Surrogate-model predictions

Formula & Case & Theory & Result \\
\hline
bixbyite Sc2O3 & Fe interstitial [0] & ML-r2SCAN & migration enthalpy 1 eV \\
wurtzite BeO & F_O with a neighbouring V_O in charge state +3 & ML-estimated r2SCAN & hopping barrier for long-range diffusion 2.78 eV \\